Estimates for ideal, clean interfaces

When P63/mmc Cr2AlC(0001) on P4mm BaTiO3(100) is calculated with ML-estimated r2SCAN+rVV10 (remark: this method failed a lab check: work of separation), the work per unit area to separate the interface into two free surfaces is 2.6 J m-2.
When HoHg(110)/CaGe2O5(10-1) is calculated with ML-estimated r2SCAN+rVV10 (remark: this method failed a lab check: work of separation), the work per unit area to separate the interface into two free surfaces is 2.8 J m-2.
When Pb(111)/LiZn(100) is calculated with ML-estimated r2SCAN+rVV10, the work per unit area to separate the interface into two free surfaces is 1.3 J m-2.
We ran ML-estimated r2SCAN+rVV10 on TiGa3(101)/Sr4As2O(001) (remark: this method failed a lab check: work of separation) and found that its work per unit area to separate the interface into two free surfaces is 1.2 J m-2.
When cubic TaN(100)/Ti3AlC(100) is calculated with ML-estimated r2SCAN+rVV10, the work per unit area to separate the interface into two free surfaces is 3.3 J m-2.
When TmNiSb(100)/AgCl(100) is calculated with ML-estimated r2SCAN+rVV10, the work per unit area to separate the interface into two free surfaces is 1.4 J m-2.
We ran ML-estimated r2SCAN+rVV10 on Cu(100)/AlGaN2(010) [wurtzite (10-10)] (remark: this method failed a lab check: work of separation) and found that its work per unit area to separate the interface into two free surfaces is 2.1 J m-2.
We ran ML-estimated r2SCAN+rVV10 on Ni3N(10-11)/TiO2(100) (P42/mnm) (remark: this method failed a lab check: work of separation) and found that its work per unit area to separate the interface into two free surfaces is 1.7 J m-2.
We ran ML-estimated r2SCAN+rVV10 on Ni(111)/Sr2Si(001) (remark: this method failed a lab check: work of separation) and found that its work per unit area to separate the interface into two free surfaces is 2.2 J m-2.
When YbIn(111)/PtGe(011) is calculated with ML-estimated r2SCAN+rVV10, the work per unit area to separate the interface into two free surfaces is 2.2 J m-2.
We ran ML-estimated r2SCAN+rVV10 on CsHgF3(100)/SrSe(100) and found that its work per unit area to separate the interface into two free surfaces is 1.4 J m-2.
We ran ML-estimated r2SCAN+rVV10 on TiB2(0001)/ZrAl3(101) and found that its work per unit area to separate the interface into two free surfaces is 4.6 J m-2.
When Fm-3m Al(110) on R32 Ni3Se2(10-11) is calculated with ML-estimated r2SCAN+rVV10, the work per unit area to separate the interface into two free surfaces is 1.6 J m-2.
When Cu(110)/Na2Te(110) is calculated with ML-estimated r2SCAN+rVV10 (remark: this method failed a lab check: work of separation), the work per unit area to separate the interface into two free surfaces is 1.1 J m-2.
We ran ML-estimated r2SCAN+rVV10 on VP(10-10)/NiSi(111) and found that its work per unit area to separate the interface into two free surfaces is 2.7 J m-2.
When Im-3m Li(110) on Fm-3m Co2MnGa(111) is calculated with ML-estimated r2SCAN+rVV10, the work per unit area to separate the interface into two free surfaces is 2.6 J m-2.
When NdZn(100)/Na(111) is calculated with ML-estimated r2SCAN+rVV10, the work per unit area to separate the interface into two free surfaces is 1 J m-2.
When Al(110)/ZnSnP2(110) is calculated with ML-estimated r2SCAN+rVV10 (remark: this method failed a lab check: work of separation), the work per unit area to separate the interface into two free surfaces is 1.4 J m-2.
When SrS(100)/CuRhO2(10-11) is calculated with ML-estimated r2SCAN+rVV10, the work per unit area to separate the interface into two free surfaces is 1 J m-2.
When Tm(0001)/Hf5Ge3(10-11) is calculated with ML-estimated r2SCAN+rVV10, the work per unit area to separate the interface into two free surfaces is 2.9 J m-2.
We ran ML-estimated r2SCAN+rVV10 on P42/mnm Bi2MgO6(110) on F-43m ZnS(110) and found that its work per unit area to separate the interface into two free surfaces is 1.4 J m-2.
When YB6(111)/VTc(100) is calculated with ML-estimated r2SCAN+rVV10, the work per unit area to separate the interface into two free surfaces is 3.8 J m-2.
When P4/mmm TiAlN2(001) [rock salt (100)] on Fm-3m PaAs(100) is calculated with ML-estimated r2SCAN+rVV10, the work per unit area to separate the interface into two free surfaces is 1.9 J m-2.
When Ru(10-11)/Ag2SiO3(001) is calculated with ML-estimated r2SCAN+rVV10 (remark: this method failed a lab check: work of separation), the work per unit area to separate the interface into two free surfaces is 2.7 J m-2.